Output of a DFT surrogate for materials that may not exist (not simulated directly):

Calculations on amorphous Sb47Y32Al16Ti5 oxide with an ML model of a learned potential yield a ρ_mass of 4.61 g/cm^3.

Calculations on Tm10Hf4O23 [Amm2] with ML-r2SCAN0 (remark: without LO-TO splitting) yield an ω_max(Γ) of 757 cm⁻¹.

With ML-r2SCAN+rVV10, we obtain for Sb2SeO2 [R-3m] an electron effective mass of 0.29 m₀.

With ML-r²SCAN, we obtain for a (40-1) slab of Al2Ni3Pd3 [C2/m] a surface energy γ of 1.82 J m⁻².

With ML-r2SCAN+rVV10, we obtain for a (110) slab of CdGa2Se4 [I4/m] a surface energy γ of 0.48 J m⁻².

With ML-HSE06, we obtain for Be3O2F2 [P21/c] a predicted energy gap of 8.65 eV.

Calculations on a (100) slab of ZnIn2GeN4 [I-4] with ML-r²SCAN yield a surface energy γ of 2.12 J m⁻².

With ML-PBEsol + SOC, we obtain for Y15V6Zn9CrMo3 [P21/m] a bulk resistivity at room temperature of 202 μΩ·cm.

Calculations on Gd3Si5/AlN(000-1) with ML-r2SCAN with HSE06 band edges (remark: this method failed a lab check; 4f levels left out) yield a Schottky barrier Φn of 2.46 eV.

With ML-r²SCAN, we obtain for Hf5TaPt6In4Zn2 [C2] an elastic shear modulus of 57 GPa.

With ML-r²SCAN, we obtain for the (001) surface of Zr9TaCo4C7 [I4/mmm] a surface energy γ of 1.81 J m⁻².

With ML-r²SCAN, we obtain for CuMgZn10 [Pmmm] a predicted energy gap of 0.00 eV.

Calculations on glassy B0.65Y0.35O1.5 with ML-r2SCAN+rVV10 (remark: a learned potential made the glass) yield a mass density ρm of 3.53 g/cm^3.

With ML-r2SCAN+rVV10, we obtain for RbTlIn2S4 [P422] (temperature: 300) a r2SCAN-BTE orientationally averaged lattice thermal conductivity at 300 K in the isotopically pure limit of 0.67 W/m·K.

With ML-r2SCAN with HSE06 band edges, we obtain for TiH2 on SiGe(001) (remark: this method failed a lab check) a Schottky barrier Φn of 0.55 eV.

With ML-r2SCAN+rVV10, we obtain for 1L-WSSe (Se side down) on a ZrC(100) electrode an unrelaxed work of separation W_sep of 0.48 J m⁻².